crystal & symmetry & system & method & remark & result \\
\hline
TiSc$_{3}$Rb$_{3}$S$_{7}$O & C2/m, no. 12 & - & ML-r2SCAN+rVV10 & - & ΔE$_{f}$ -2.1 eV per atom \\
Mo3Sr on amorphous HfSiO4 & - & - & ML-DFT (r2SCAN) & a learned potential made the glass; this method failed a lab check & WF_eff 3.6 eV \\
FeSb$_{2}$S$_{4}$ & Pnma, no. 62 & (1 0 2)-oriented surface, from the bulk band edges & ML-DFT (r2SCAN) & - & ionisation energy 4.9 eV \\
Zn$_{2}$Sc$_{8}$SbPSe$_{4}$ & C2/c, no. 15 & - & ML-DFT (r2SCAN) & - & ΔE$_{f}$ -1.4 eV per atom \\
film of cubic GaAs (111)A on cubic BaNbO$_{3}$ (100), coincidence cell 3 & - & - & ML-r2SCAN+rVV10 & this method failed a lab check & work of separation 1.4 J/m^2 \\
single-layer WSSe (S side down)/Ag (100) & - & - & ML-r2SCAN+rVV10 with HSE06 band edges & this method failed a lab check & n-type SBH 0.4 eV \\
Ba(110) on MgO(001) (rock salt structure) & - & - & ML-r2SCAN+rVV10 & this method failed a lab check & work of separation 0.4 J/m^2 \\
single-layer GaTe/MoSi$_{2}$ (110) & - & - & ML-r2SCAN+rVV10 with HSE06 band edges & this method failed a lab check & n-type SBH 0.5 eV \\
Ti & Fm-3m, no. 225 & P at infinite dilution & ML-DFT (r2SCAN) & - & solution enthalpy referenced to the pure solute element -2.0 eV \\
ordered Sr$_{0.75}$Ca$_{0.25}$Si$_{2}$ & R32, no. 155 & (31-42)-oriented surface & ML-DFT (r2SCAN) & - & surface energy per unit area 0.8 J/m^2 \\
Bi2Te3 & C2/m & interstitial Ni & an ML model of the study of a defect (r2SCAN+rVV10, against HSE06's band edges) & further charges may be stable & E$_{form}$ (mid-gap Fermi level, growth conditions favoring the defect) 0.9 eV \\
junction between β-(Al$_{0.75}$In$_{0.25}$)$_{2}$O$_{3}$ and β-Al$_{0.75}$In$_{0.25}$GaO$_{3}$ on β-Al$_{1.25}$Ga$_{0.75}$O$_{3}$(001) & - & - & an ML model of a dielectric-dependent hybrid + SOC & this method failed a lab check & ΔE$_{c}$ (second layer relative to the first layer) -0.3 eV \\
NaTa(PO4)2 & P21 & - & ML-hybrid DFT (HSE06) & - & optical dielectric constant 2.7 \\
3C-SiC (110)–MoNi$_{3}$ interface & - & - & ML-r2SCAN with HSE06 band edges & this method failed a lab check & n-type SBH 0.6 eV \\
amorphous Ni72Si23Ta5 & - & - & ML-DFT (r2SCAN) & a learned potential made the glass & volumetric mass density 8.6 g/cm³ \\
junction between AlGaSb (Al fraction 0.5) and In$_{0.25}$Al$_{0.25}$Ga$_{0.5}$As$_{0.5}$Sb$_{0.5}$ on AlSb(001) & - & - & ML-HSE06 + SOC & this method failed a lab check & ΔE$_{c}$ (second layer relative to the first layer) -0.6 eV \\